Estimated by a model fitted to DFT

4H-silicon carbide, Li_{i}–P_{Si}; ML-estimated HSE06; association energy for neutral defects (positive if bound) 1.04 eV
monoclinic hafnium dioxide, Co_{i}–Ta_{Hf}; ML-HSE06; association energy for Fermi level at the host's own trapped hole's level (positive if bound) -0.56 eV